Compound, Symmetry, System, Method, Remark, Result
monoclinic Nb2CuSi8Ni11Au2, "P21/m, No. 11", -, ML-r2SCAN meta-GGA, -, predicted bandgap 0.0 eV
cubic Ca, "Fm-3m, No. 225", (3 1 1) facet, ML-r2SCAN meta-GGA, -, WF 2.8 eV
tetragonal SiSe4, "I-42d, No. 122", -, ML-r²SCAN and r²SCAN+rVV10, -, static εr 9
orthorhombic Al3O5, "Pbam, No. 55", -, ML-r2SCAN meta-GGA, -, predicted bandgap 3.6 eV
1L-MoSe2 supported on VSe2, -, -, ML-r²SCAN+rVV10 with HSE06 band edges, this method failed a lab check, n-type barrier height 1.3 eV
POCl2, C2, -, ML-r²SCAN+D4, -, rigidity modulus 4.9 GPa
LaAs2, P21/c, -, ML-r²SCAN+rVV10, -, predicted bandgap 0.1 eV
a-Zr26Sr16.7O34.4N22.9, -, -, ML-r²SCAN+rVV10, a learned potential made the glass, Young's modulus E 90 GPa
monoclinic GdY3(PO4)4, "Cm, No. 8", oxygen interstitial (O(i)), ML-r²SCAN with HSE06 band edges, further charges may be stable, ε(1+/0) − Ev 1.3 eV
monoclinic Sr2TeO5, "C2/c, No. 15", (0 0 1) facet, ML-r²SCAN+rVV10, -, ionization energy 4.7 eV
rhombohedral InSnI3, "R-3, No. 148", -, ML-r²SCAN+rVV10, -, compression modulus 13 GPa
stack with a mixed oxide of dysprosium (75%) and molybdenum (25%) between amorphous SiO2 and amorphous HfO2, -, -, ML-r2SCAN meta-GGA, a learned potential made the glass; this method failed a lab check; the HfO2 is largely crystalline, threshold-voltage change (ΔVTH) -0.29 V
triclinic Na3Li3TaSbO8, "P-1, No. 2", -, ML-r2SCAN meta-GGA, -, predicted bandgap 4.3 eV
Zr3Cu metallic glass, -, -, ML-r2SCAN meta-GGA, a learned potential made the glass, material density 6.9 g/cm3
triclinic K2RbTa2NbGe3O15, "P-1, No. 2", -, "ML-HSE06, on the structure from r²SCAN+rVV10", -, optical dielectric constant ε∞ calculated with HSE06 3.3
K2CaPb(CO3)2F2, Pmm2, F on Ca's site, ML-HSE06 hybrid DFT, further charges may be stable, ε(1+/0) − Ev 0.6 eV